ML-r2SCAN+rVV10 predicts that Sb₀.₄₂Se₀.₄P₀.₁₈ glass (remark: a learned potential made the glass) has a dens. of 5.07 g/cm³.